Surrogate-model predictions

We ran ML-r2SCAN+rVV10 on cubic Ca(110) on top of cubic AuZn(110) and found that its work of interfacial separation is 2.59 J/m^2.
When Pm-3m Ni3Ge(110) on Pm-3m VTc(100) is calculated with ML-r2SCAN+rVV10, the work of interfacial separation is 5.31 J/m^2.
We ran ML-r2SCAN+rVV10 on R-3m Ti5Al2C3(0001) on Pnma TcP3(100) (remark: this method failed a lab check: work of separation) and found that its work of interfacial separation is 4.95 J/m^2.
We ran ML-r2SCAN+rVV10 on Fm-3m Rh(111) on P4/mbm Ta3B2(111) and found that its work of interfacial separation is 5.37 J/m^2.
When trigonal HfSe2(0001) on top of cubic AlP(111)A is calculated with ML-r2SCAN+rVV10, the work of interfacial separation is 0.52 J/m^2.
We ran ML-r2SCAN+rVV10 on rhombohedral Sb(0001) on top of cubic ZrRh3(111) and found that its work of interfacial separation is 2.13 J/m^2.
When tetragonal Cu2HgSiTe4(001) on top of tetragonal AgGaSe2(101) is calculated with ML-r2SCAN+rVV10, the work of interfacial separation is 0.46 J/m^2.
When the Rh(111)/CoSi2(111) interface is calculated with ML-r2SCAN+rVV10 (remark: this method has passed no lab check, and failed one on pairs that react), the work of separation (WoS) is 4.66 J/m^2.
When P63/mmc WSe2(0001) on Fm-3m GeTe(111) is calculated with ML-r2SCAN+rVV10, the work of interfacial separation is 0.29 J/m^2.
We ran ML-r2SCAN+rVV10 on rhombohedral PdCoO2(01-12) on top of rhombohedral BaSnF6(11-20) (remark: this method failed a lab check: work of separation) and found that its work of interfacial separation is 0.6 J/m^2.
We ran ML-r2SCAN+rVV10 on P-6m2 NbN(10-10) on Cmcm CaTi2O4(010) and found that its work of interfacial separation is 2.36 J/m^2.
When P63/mcm Ti5Si3(10-10) on Pnnm CaCl2(010) is calculated with ML-r2SCAN+rVV10 (remark: this method failed a lab check: work of separation), the work of interfacial separation is 1.06 J/m^2.
We ran ML-r2SCAN+rVV10 on hexagonal Cd(0001) on top of cubic Mo3Ga(111) and found that its work of interfacial separation is 2.53 J/m^2.
We ran ML-r2SCAN+rVV10 on Sn(100) on O-ended PtCoO2(01−11) (delafossite structure) (remark: this method has passed no lab check, and failed one on pairs that react) and found that its work of separation (WoS) is 1.89 J/m^2.
When orthorhombic ZrGe2(010) on top of NaTl-type LiGa(111) is calculated with ML-r2SCAN+rVV10, the work of interfacial separation is 1.42 J/m^2.
When hexagonal ScAl3C3(0001) on top of rhombohedral CaPdF6(01-12) is calculated with ML-r2SCAN+rVV10, the work of interfacial separation is 4.14 J/m^2.
When cubic V3Sb(111) on top of xenotime TbPO4(100) is calculated with ML-r2SCAN+rVV10 (remark: this method failed a lab check: work of separation), the work of interfacial separation is 1.72 J/m^2.
When the Ru(0001)/ScPO4(100) interface is calculated with ML-r2SCAN+rVV10 (remark: this method failed a lab check: a work of adhesion's change between two substrates), the work of separation (WoS) is 0.85 J/m^2.
When hexagonal Re(10-10) on top of hexagonal Zr5Al3C(10-11) is calculated with ML-r2SCAN+rVV10, the work of interfacial separation is 4.57 J/m^2.
When D0a TaNi3(010) on top of B2 TiRe(111) is calculated with ML-r2SCAN+rVV10, the work of interfacial separation is 5.81 J/m^2.
We ran ML-r2SCAN+rVV10 on Pnma Ni2Si(100) on P-3m1 CaI2(0001) (remark: this method failed a lab check: work of separation) and found that its work of interfacial separation is 0.5 J/m^2.
When γ′-Cu3Al(100) on top of rhombohedral CaGa2As2(11-20) is calculated with ML-r2SCAN+rVV10 (remark: this method failed a lab check: work of separation), the work of interfacial separation is 1.61 J/m^2.
We ran ML-r2SCAN+rVV10 on monoclinic CuAl(10-1) on top of rhombohedral Y6WO12(10-11) (remark: this method failed a lab check: work of separation) and found that its work of interfacial separation is 1.95 J/m^2.
We ran ML-r2SCAN+rVV10 on hexagonal AlB2(10-12) on top of rock-salt LiF(100) (remark: this method failed a lab check: work of separation) and found that its work of interfacial separation is 0.55 J/m^2.